These calculated values have been blurred a little, so none is exact

1. zircon, ZrSiO4, Ar on interstitial sites with charge 0: approximate r2SCAN (remark: In r2SCAN a form with the displaced host atom further from the guest, or the host further rearranged, lies up to 0.2 eV below the lowest compact form) migration barrier (along [0 0 1]) 0.72 eV